Learned estimates of DFT results for possibly hypothetical materials:

Q: What does ML-r²SCAN give for Ca3TiO5 (P4/nmm)?
A: The electron effective mass m* is 1.44 m0.

Task: estimate the ML-HSE06 + spin-orbit coupling result for GaAs0.6875Sb0.3125/GaAs0.875Sb0.125 on GaAs(001) (remark: this method failed a lab check).
Answer: valence band step from GaAs0.875Sb0.125 to GaAs0.6875Sb0.3125 0.26 eV

Task: estimate the ML-r²SCAN+rVV10 result for Pnma NiGe(001) on top of P212121 BaGeO3(001) (remark: this method failed a lab check).
Answer: work of separation 0.83 J/m²

Task: estimate the ML-HSE06 + spin-orbit coupling result for the ZnCdSe (37.5% Zn)/CdSTe (6.25% Te) interface (substrate: In0.25Ga0.75As(001)) (remark: this method failed a lab check).
Answer: conduction band step from Zn0.375Cd0.625Se to CdS0.9375Te0.0625 -0.15 eV

Q: What does ML-r²SCAN give for Fe5CoRhN2 (P4/mmm)?
A: The shear modulus of elasticity is 83 GPa.

Q: What does ML-r²SCAN with HSE06's shift give for amorphous Ta0.62Zn0.16Al0.15Hf0.07O2.075 (remark: a learned potential made the glass; this method failed a lab check)?
A: The estimated Tauc bandgap Eg is 4.79 eV.

Task: estimate the ML-r²SCAN+rVV10 result for Bi4Cu4O4S5 (P2/m).
Answer: shear modulus of elasticity 30.9 GPa

Q: What does ML-r²SCAN give for amorphous Si0.65Ti0.25B0.1O1.95 (remark: a learned potential made the glass)?
A: The εs is 5.61.

Q: What does ML-HSE give for In2Si4O9 (P63/m)?
A: The estimated band-gap energy is 3.35 eV.

Q: What does ML-r²SCAN give for diantimony pentoxide (Pbam)?
A: The εs is 11.9.

Task: estimate the ML-r²SCAN+rVV10 result for Rb3NaSr9Ag2As8 (P21/c).
Answer: shear modulus of elasticity 18.2 GPa

Task: estimate the ML-r²SCAN result for the (01-18) surface of CdIn2O(BO3)2 (R-3c) (from the bulk band edges).
Answer: ionization energy 7.17 eV

Q: What does ML-r²SCAN give for ordered Mg0.5Zn0.5Al (P4/mmm)?
A: The estimated band-gap energy is 0.00 eV.

Task: estimate the ML-r²SCAN+rVV10 result for Ni(001) on C(111) (diamond structure) (remark: this method failed a lab check).
Answer: work of separation 2.48 J/m²

Q: What does ML-r²SCAN+rVV10 give for the CsKRb2Si2Te6(001) surface (P-1)?
A: The ionization energy is 4.22 eV.

Q: What does ML-r²SCAN+U and HSE06 give for Al3VO6 (C2)?
A: The εs is 11.5.

Q: What does ML-r²SCAN+rVV10 give for Al10Ga5Sb12P2N (P-1)?
A: The heat of formation is -0.27 eV/atom.

Q: What does ML-r²SCAN+rVV10 with HSE06 band edges give for Pm-3m RbMnF3(100) on P63/mmc WS2(0001), fit 2?
A: The valence band step from WS2 to RbMnF3 is -0.82 eV.

Q: What does ML-r²SCAN+rVV10 with HSE06 band edges give for H(i) in copper antimony diselenide (Pnma) (in the growth that favours it most) (remark: further charges may be stable)?
A: The ΔHf (EF = E_VBM + Eg/2) is 1.60 eV.

Task: estimate the ML-r²SCAN+rVV10 result for amorphous Si0.71Y0.13Al0.09B0.07OxNy (N/(N+O) = 0.54) (remark: a learned potential made the glass).
Answer: mass per unit volume 3.14 g/cm^3

Q: What does ML-r²SCAN+rVV10 give for the K2AgTaTe4(001) surface (Fddd) (from the bulk band edges)?
A: The ionization energy is 4.71 eV.

Q: What does ML-HSE give for YAgS2 (P63/mmc)?
A: The high-frequency dielectric constant is 5.22.

Q: What does ML-r²SCAN with HSE06's shift give for amorphous Ga29Ge45Sb12Se14 (remark: a learned potential made the glass; this method failed a lab check)?
A: The estimated Tauc bandgap Eg is 0.53 eV.

Task: estimate the ML-r²SCAN+rVV10 result for the Ca2N–1L GaTe interface.
Answer: work per unit area to rigidly separate the interface 1.48 J/m²